Surrogate-model predictions

1. m-hafnium oxide, interstitial copper atom next to an interstitial fluorine atom: ML-HSE06 pairing energy (Cu(i)^2+ + F(i)^- → (Cu(i)–F(i))^+, positive = bound) 0.86 eV
2. 2H-tungsten disulfide, rhenium-for-tungsten substitution next to a scandium-for-tungsten substitution: surrogate HSE06 (remark: shallow levels aren't counted) (0/-) thermodynamic transition level above the valence band edge 0.15 eV
3. ZrO2 (P42/nmc), Ta migration by the interstitial mechanism, tetragonal, charge +2: ML-predicted r2SCAN migration barrier 2.1 eV
4. α-quartz silica (P3221), beryllium-for-silicon substitution next to a hafnium-for-silicon substitution: ML-predicted HSE06 (remark: shallow levels aren't counted) (-/2-) thermodynamic transition level above the valence band edge 3.35 eV